Predictions of a model fitted to DFT for known or invented materials.

[ML-r²SCAN+rVV10 with HSE06 band edges] Ta(110)/Si3N4(10−10) (α-silicon nitride type) stack: electron barrier = 3.43 eV
[ML-r²SCAN+rVV10 with HSE06 band edges] Ga(010) on HfO2(111) (baddeleyite structure): electron barrier = 1.72 eV
[ML-r²SCAN+rVV10 with HSE06 band edges] Cu3Au(111)/Al2O3(01−12) (corundum type) stack: electron barrier = 4.24 eV
[ML-r²SCAN+rVV10 with HSE06 band edges] Cr(110)/orthorhombic perovskite-structured NaTaO3(120) stack: electron barrier = 0.00 eV
[ML-r²SCAN+rVV10 with HSE06 band edges] Pb(111) on LiTaO3(10−10) (lithium niobate structure): electron barrier = 1.11 eV
[ML-r²SCAN+rVV10 with HSE06 band edges] Rh(001)/B-type pentoxide-structured Ta2O5(100) stack: electron barrier = 1.36 eV
[ML-r²SCAN+rVV10 with HSE06 band edges] Co(0001)/β-NaFeO2-structured MgSiN2(010) stack: electron barrier = 2.88 eV
[ML-r²SCAN+rVV10 with HSE06 band edges] RuAl(110)/wurtzite-structured ZnO(10−10) stack: electron barrier = -0.01 eV
[ML-r²SCAN+rVV10 with HSE06 band edges] V(110) on NaF(110) (rock salt structure): electron barrier = 1.80 eV
[ML-r²SCAN+rVV10 with HSE06 band edges] Al(111)/Ca-terminated orthorhombic perovskite-structured CaSnO3(010) stack: electron barrier = -0.06 eV
[ML-r²SCAN+rVV10 with HSE06 band edges] Ba(110)/rock salt-structured KBr(110) stack: electron barrier = 0.56 eV
[ML-r²SCAN+rVV10 with HSE06 band edges] Sr(001)/matlockite-structured BiOCl(001) stack: electron barrier = -0.18 eV
[ML-r²SCAN+rVV10 with HSE06 band edges] Ga(010)/fluorite-structured CaF2(110) stack: electron barrier = 4.18 eV
[ML-r²SCAN+rVV10 with HSE06 band edges] W(110)/rock salt-structured BaO(001) stack: electron barrier = 0.45 eV
[ML-r²SCAN+rVV10 with HSE06 band edges] Ir(111)/scheelite-structured LiYF4(112) stack: electron barrier = 4.90 eV
[ML-r²SCAN+rVV10 with HSE06 band edges] Sn(100)/fluorite-structured CaF2(110) stack: electron barrier = 4.35 eV
[ML-r²SCAN+rVV10 with HSE06 band edges] CuAu(101)/ilmenite-structured MgTiO3(0001) stack: electron barrier = 2.48 eV
[ML-r²SCAN+rVV10 with HSE06 band edges] Au(001)/rhombohedral perovskite-structured LaAlO3(10−10) stack: electron barrier = 2.44 eV
[ML-r²SCAN+rVV10 with HSE06 band edges] Ti(0001)/lithium niobate-structured LiTaO3(10−10) stack: electron barrier = 0.68 eV
[ML-r²SCAN+rVV10 with HSE06 band edges] CuAu(101)/rock salt-structured CaO(001) stack: electron barrier = 3.16 eV
[ML-r²SCAN+rVV10 with HSE06 band edges] Au(001)/fluorite-structured SrF2(110) stack: electron barrier = 5.01 eV
[ML-r²SCAN+rVV10 with HSE06 band edges] Tl(0001)/Si3N4(0001) (α-silicon nitride type) stack: electron barrier = 3.87 eV
[ML-r²SCAN+rVV10 with HSE06 band edges] CuZn(110)/sinoite-structured Si2N2O(010) stack: electron barrier = 4.20 eV
[ML-r²SCAN+rVV10 with HSE06 band edges] Sb(0001)/orthorhombic perovskite-structured LaGaO3(010) stack: electron barrier = 2.36 eV